## WGa15Si8Te8 (No. 5)
ML-r²SCAN+rVV10 results
B0: 59 GPa

## Mg3(PO4)2 (No. 14), (011)-oriented surface, from the bulk band edges
ML-HSE06 hybrid DFT results
ionization potential (IP): 9.1 eV